Machine-learning estimates, not calculations

Within ML-HSE06, a defect pair of a Ti-for-Si substitution and a C self-interstitial in 4H-SiC (remark: shallow levels aren't counted) is found to have an acceptor ionization energy (0/-1) of 2.22 eV.
A defect pair of a B-for-Hf substitution and a Hf self-interstitial in baddeleyite-type HfO2 was studied in estimated HSE06 (remark: shallow levels aren't counted), where its E(+1/0) - E_VBM equals 4.56 eV.